Q: What does ML-r²SCAN+rVV10 give for Pt(111) on a Co2Si-type Ni₂Si(101) substrate (remark: this method failed a lab check)?
A: The interfacial cleavage energy is 4.15 J m-2.

Task: estimate the ML-r²SCAN+rVV10 result for Zn(0001) on an Al-terminated γ-LiAlO2-type LiAlO₂(101) substrate (remark: this method failed a lab check).
Answer: interfacial cleavage energy 0.85 J m-2

Task: estimate the ML-r²SCAN+rVV10 result for Ru(0001) on a scheelite-type BaWO₄(001) substrate (remark: this method failed a lab check).
Answer: interfacial cleavage energy 0.90 J m-2

Q: What does ML-r²SCAN+rVV10 give for V(110) on HfN(110) (rock salt structure) (remark: this method failed a lab check)?
A: The interfacial cleavage energy is 4.50 J m-2.